ML estimates for possibly hypothetical materials (not simulated directly):

non-crystalline arsenic-selenium (39 at.% As and 61 at.% Se)
functional: ML-r²SCAN
remark: a learned potential made the glass
static dielectric constant ε_0: 11.1